Estimated by a model fitted to DFT

Task: estimate the surrogate r2SCAN result for the +3 state of interstitial Re in 4H-SiC.
Answer: energy barrier for diffusion (excluding formation) 2.57 eV

Q: What does estimated HSE06 give for Ca on the Hf sublattice immediately neighbouring Ni at an interstitial site in baddeleyite-type HfO2 (remark: shallow levels aren't counted)?
A: The location of ε(+1/0) above the valence band edge is 1.7 eV.

Q: What does ML-predicted HSE06 give for the Li_Al-Li_Al pair in α-Al2O3?
A: The complex binding energy, Li_Al(-2) + Li_Al(-2) → Li_Al–Li_Al(-4) is -1.89 eV.

Task: estimate the ML-HSE06 result for the Mg_Zr-Y_Zr pair in monoclinic ZrO2 (remark: shallow levels aren't counted).
Answer: energy of the +1/0 transition above the valence band top 0.62 eV

Q: What does ML-hybrid DFT (HSE06) give for interstitial Ni next to interstitial vanadium (V, which isn't a vacancy) in wurtzite GaN (space group P63mc)?
A: The Eb ((Ni_{i}–vanadium_{i})⁺² formed from Ni_{i}⁰ + vanadium_{i}⁺², energy released on pairing) is 0.44 eV.